Estimates, from a fitted model

For each compound: ML-estimated bandgap [electronvolts]; ML-estimated thermal conductivity [W/(m K)]
BaNi₀.₂Cu₀.₈SF: 2.54 1.3
Nd₂La₂NaHO₆: 4.42 1.4
LaAs0.85N0.15: 0.36 1.8
Ca₄SrS₅: 4.25 7.2
CuSrSbSe₃: 1.43 0.69
MgRuS2Se3Sr2: 0.84 0.9
Ag3B6ClO10: 3.95 2.3
ZnP₂H₆Br₂: 4.60 1.6
Na₂HgS₂: 2.53 1.3
AgNb₃Ca₂S₁₀: 1.37 1.1
Sc₀.₈₅Pt₀.₁₅NiSb: 0.40 6.6
CsYb₂S₄: 2.16 1.4
Li0.96Na0.04SbSe3Sr [Pbam]: 1.59 0.66
LiAl₀.₇Bi₀.₃Te₂: 1.03 0.9
Ti₀.₀₈Sn₀.₉₂Fe₀.₁₇Se₂: 0.84 1.0
Li₂BaSiSe₄: 3.21 1.4